Surrogate-model predictions

{"compound": "wurtzite ZnO", "system": "In on the Zn sublattice in the first coordination shell of substitutional P on the Zn site", "method": "ML-predicted HSE06", "remark": "shallow levels aren't counted", "transition level for +4/+2 relative to the VBM [eV]": 1.27}